compound	symmetry	case	theory	remark	result
potassium metatitanate	Cmcm, orthorhombic	Ru replacing K, in the growth that favours it most	ML-r²SCAN with HSE06 band edges	further charges may be stable	ΔH_f (E_F = E_VBM + E_g/2) 1.74 eV
MgW3Ir2	C2/m	-	ML-r²SCAN	-	Drude plasma frequency 4.02 eV
Li₂AcCeO₂As₂	P2/c, monoclinic	-	ML-r²SCAN	-	CBM effective mass 3.8 mₑ
Zn₁₆ZrTi₇O₃₂	C2/m, monoclinic	neutral vacancy on the O sublattice, O-rich	ML-r²SCAN	-	ΔE_f 4.38 eV
LiGaHfBr₆	P3̄1c, trigonal	-	ML-r²SCAN+rVV10	-	heat of formation -1.39 eV/atom
Cs₄BiSb₇S₂	P2₁/m, monoclinic	-	ML-r²SCAN+rVV10	-	heat of formation -0.60 eV/atom
La₂AuIn	Fm3̄m, cubic	-	ML-r²SCAN	-	heat of formation -0.71 eV/atom
Sr10Si23Ni24Ge6	P-6m2	-	ML-r²SCAN	-	heat of formation -0.52 eV/atom
Mg₃MoO₆	R3̄, rhombohedral	native O interstitial	ML-HSE	further charges may be stable	(0/1+) donor level above the valence band 1.59 eV
a-HfGeO₄/GaN interface	-	-	ML-r²SCAN with hybrid band edges	a learned potential made the glass; this method failed a lab check	conduction band discontinuity (barrier for electrons) 1.60 eV
TiTa₂C₂	C2/c, monoclinic	-	ML-r²SCAN, quasi-harmonic to first order	-	r²SCAN orientation-averaged coefficient of linear thermal expansion at 300 K 4.6 ppm/K
Sr₈Mo₆O₂₁	P1, triclinic	neutral vacancy on the Mo sublattice, Mo-rich	ML-r²SCAN	-	ΔE_f 1.73 eV
CH3O3PSn	P-1	-	ML-HSE06 with spin-orbit coupling where it matters, over all directions	-	CBM effective mass 1.27 mₑ
trigonal HfTe₂ (0001)/rutile-type IrO₂ (100) junction	-	-	ML-r²SCAN+rVV10	this method failed a lab check	ideal work of separation 0.55 J/m²
Ba₇Ta₂Cd₉O₂₁	P3₁21, trigonal	-	ML-r²SCAN	-	electronic contribution to the dielectric constant from r2SCAN 4.40
Rb₂AgP	Cmcm, orthorhombic	-	ML-HSE06 with spin-orbit coupling	-	predicted VBM–CBM gap 1.77 eV
crystalline Zr₃HfC₄ deposited on a-Al₂O₃, interfacial oxygen 2 nm⁻²	-	-	ML-r²SCAN	a learned potential made the glass; this method failed a lab check	effective work function of the metal on the dielectric 3.55 eV
Si₀.₆₇Mg₀.₂₂Al₀.₁₁O₁.₇₂ glass	-	-	ML-HSE	a learned potential made the glass	predicted band gap including tail states 5.60 eV
In0.9375Al0.0625P/Al0.5625Ga0.4375As on GaP(001)	-	-	ML-HSE06 + spin-orbit coupling	this method failed a lab check	conduction-band offset (Al₀.₅₆₂₅Ga₀.₄₃₇₅As minus In₀.₉₃₇₅Al₀.₀₆₂₅P) 0.23 eV
Mo₃Ni	Pm3̄n, cubic	-	ML-r²SCAN	-	shear modulus 107 GPa
La₂Ag₂O₂TeS	P4mm, tetragonal	N replacing S	ML-HSE	further charges may be stable	(1−/0) acceptor level above the valence band 0.54 eV
Pa2S5	C2/c	-	ML-r²SCAN	-	effective mass of a hole (m*_h) 0.70 mₑ
B₆C₂F₁₂	R3̄, rhombohedral	-	ML-GW (G0W0@r²SCAN)	-	predicted VBM–CBM gap 10.79 eV
orthorhombic dicalcium germanide	-	Na replacing Ca	ML-HSE	further charges may be stable	(1−/0) acceptor level above the valence band 0.00 eV
(101̄4)-oriented Cu₅Al₉VS₂₀ surface	R3̄m, rhombohedral	-	ML-r²SCAN	-	surface energy γ 0.57 J/m²
(130)-oriented TiNiZn surface	Cmcm, orthorhombic	-	ML-r²SCAN	-	work function Φ 4.20 eV
K2AgSb	Cmcm	Ru on Sb's site	ML-HSE	further charges may be stable	(1−/0) acceptor level above the valence band 1.33 eV
YWN3	Pna21	-	ML-r²SCANh	-	ε(0) 51.6
Ca₄La₂Tb₃B₆Os₃	P3m1, trigonal	-	ML-r²SCAN	-	mean linear CTE at 300 K 10.1 ppm/K
Cs₉NpAg₂Br₁₆	P1̄, triclinic	-	ML-r²SCAN+rVV10	-	effective mass of a hole (m*_h) 9.3 mₑ
Se₀.₅₉Sb₀.₃₂Si₀.₀₉ glass	-	-	ML-r²SCAN+D3	a learned potential made the glass	predicted E_g (without band tails) 1.66 eV
B-Si glass (27 at.% Si, balance B, mass density 2.421 g cm⁻³)	-	-	ML-r²SCAN+rVV10	a learned potential made the glass	Young's modulus (Y) 224 GPa